Compound	Symmetry	Case	Functional	Remark	Result
I4/mmm Ca4As2O(101) on Fm-3m ZrO2(111)	-	-	ML-r2SCAN+rVV10	this method failed a lab check	work of separation W_sep 0.83 J/m2
tetragonal Ca2Ni3CuAl4	P-4m2, tetragonal	-	ML-r²SCAN	-	free-carrier plasma frequency 4.99 eV
Be dissolved in Cu at 500 K	-	-	ML-r²SCAN	-	GB segregation free energy -0.41 eV
Mo2AsS2	P21/m	Mo and As on each other's sites, charge: 0	ML-r²SCAN	-	defect formation energy E_form of a closely spaced antisite pair 5.37 eV
V12Ge3P	Pmmm	-	ML-r²SCAN	-	free-carrier plasma frequency 2.79 eV
I4/mcm W5Si3(110) on R-3m GeSb2Te4(0001)	-	-	ML-r2SCAN+rVV10 with HSE06 band edges	this method failed a lab check	electron barrier height 0.05 eV
orthorhombic HoCuS2	Pnma, orthorhombic	Br_S, at the defect's most favorable μ limit	ML-r2SCAN with HSE06 band edges	further charges may be stable	defect formation energy at mid-gap 0.93 eV
Fm-3m PbS(110)/Fm-3m BaSe(100)	-	-	ML-r2SCAN+rVV10 with HSE06 band edges	-	valence band lineup (PbS measured from BaSe) 1.04 eV
monoclinic La4TiO4Se4	C2/m, monoclinic	-	ML-r²SCAN	-	modulus of rigidity 36.8 GPa
amorphous Si37La37Al26 oxide	-	-	an ML model of a learned potential	-	density ρ 4.13 g/cc
tetragonal BaAg2Se2(1 0 0) surface	I41/amd, tetragonal	-	ML-r²SCAN	-	valence band maximum below the vacuum level 4.98 eV
amorphous S60Bi25Fe15 oxide	-	-	ML-r2SCAN with HSE06's shift	a learned potential made the glass; this method failed a lab check	predicted Eg (Tauc) 4.30 eV
SrTc2Ge2	Imma	(101) surface	ML-r²SCAN	-	ΔE_HCOO* (r2SCAN) -3.09 eV
Na3Li3In2Ga4F24	Cmmm	-	ML-r²SCAN	-	modulus of rigidity 30.7 GPa
Be(0001) on TaN(10−10) (tungsten carbide structure)	-	-	ML-r2SCAN+rVV10	this method failed a lab check	work of separation W_sep 2.03 J/m2
amorphous Hf26.1Ga8.7O65.2	-	-	ML-r2SCAN with HSE06's shift	a learned potential made the glass; this method failed a lab check	predicted Eg (Tauc) 5.28 eV
Pmmn TaNi3(100) contact on Amm2 BaTiO3(100)	-	-	ML-r2SCAN+rVV10 with HSE06 band edges	this method failed a lab check	electron barrier height 0.32 eV
P21/c PrCuS2(001) on F-43m InP(110)	-	-	ML-r2SCAN+rVV10	this method failed a lab check	work of separation W_sep 0.77 J/m2
rhombohedral MgZrTe3	R-3, rhombohedral	-	ML-r²SCAN	-	ion-clamped dielectric constant (r²SCAN) 12.7
amorphous MoGaSi (atomic ratio Mo:Ga:Si = 60:12:28)	-	-	ML-r²SCAN	a learned potential made the glass	formation energy -0.05 eV atom⁻¹
monoclinic La4ZrN5	C2/m, monoclinic	-	ML-r²SCAN	-	formation energy -1.60 eV atom⁻¹
CuZn(110)/LaGaO3(010) stack	-	-	ML-r2SCAN+rVV10	this method failed a lab check	work of separation W_sep 1.97 J/m2
Ba3HfZr2O9	P-3m1	(01-11) surface	ML-r²SCAN	-	surface energy σ 1.31 J/m2
amorphous Ge56Se38S6	-	-	ML-r2SCAN+rVV10	a learned potential made the glass	Young's modulus of elasticity 37.4 GPa
tetragonal Na2MnSnTe4	I-42m, tetragonal	-	ML-r2SCAN+rVV10	-	modulus of rigidity 8.1 GPa
monoclinic ZrTiGa3Cu3P4	C2/m, monoclinic	-	ML-r2SCAN+rVV10	-	predicted band gap 0.00 eV
YTi3B2Ir2	Cmcm	-	ML-r²SCAN	-	B0 179 GPa
O dissolved in Rh at 700 K	-	-	ML-r²SCAN	-	GB segregation free energy -1.15 eV
monoclinic Cd3In2F8	C2/m, monoclinic	at a temperature of 300 K	ML-r2SCAN+rVV10	-	kL (no isotope scattering) 1.18 W/mK
MgZnBe2Se4	Pmn21	Se on Zn's site, in the growth that favours it most	ML-r2SCAN+rVV10 with HSE06 band edges	further charges may be stable	defect formation energy at mid-gap 1.67 eV
cubic PtSc2	Fm-3m, cubic	-	ML-r²SCAN	-	formation energy -0.99 eV atom⁻¹
Sr(001)/PtCoO2(01−12) stack	-	-	ML-r2SCAN+rVV10	this method failed a lab check	work of separation W_sep 2.66 J/m2